Sc8O (Pca2_1)
functional: ML-r²SCAN+rVV10 shifted to the HSE06 gap
refractive index at 589 nm: 3.56

SrNi3(V2O7)2 (Pm)
functional: ML-r²SCAN+U shifted to the HSE06 gap
refractive index at 589 nm: 2.24

Sr2UBO6 (I4/m)
functional: ML-r²SCAN+U shifted to the HSE06 gap
refractive index at 589 nm: 1.93

C10H4Cl2N4S4 (P21/c)
functional: ML-r²SCAN+rVV10 shifted to the HSE06 gap
refractive index at 589 nm: 2.33

TlGaPtO4 (P31c)
functional: ML-r²SCAN shifted to the HSE06 gap
refractive index at 589 nm: 2.31

K2HgF5 (C2/c)
functional: ML-r²SCAN shifted to the HSE06 gap
refractive index at 589 nm: 1.73

melilite-type Ba2FeGe2O7
functional: ML-r²SCAN+U shifted to the HSE06 gap
refractive index at 589 nm: 1.79

Na2Sr6Mn2Ru2O17 (P63/mmc)
functional: ML-r²SCAN+U shifted to the HSE06 gap
refractive index at 589 nm: 2.25

KYMg4Se4S2 (P-3m1)
functional: ML-r²SCAN shifted to the HSE06 gap
refractive index at 589 nm: 2.22

Sr6Nd2Ga4O15 (P2/c)
functional: ML-r²SCAN shifted to the HSE06 gap
refractive index at 589 nm: 1.87

CuPuH2F8 (P-1)
functional: ML-r²SCAN+rVV10 shifted to the HSE06 gap
refractive index at 589 nm: 1.54

SrGeAs2 (C2/c)
functional: ML-r²SCAN+rVV10 shifted to the HSE06 gap
refractive index at 589 nm: 4.02

In3Ir5S12 (Imma)
functional: ML-r²SCAN+rVV10 shifted to the HSE06 gap
refractive index at 589 nm: 3.74

NaSrScF6 (P-31c)
functional: ML-r²SCAN shifted to the HSE06 gap
refractive index at 589 nm: 1.41

sodium lutetium tetrafluoride (NaLuF4) (R3)
functional: ML-r²SCAN shifted to the HSE06 gap
refractive index at 589 nm: 1.47

K2TaSbO6 (Fm-3m)
functional: ML-r²SCAN shifted to the HSE06 gap
refractive index at 589 nm: 2.02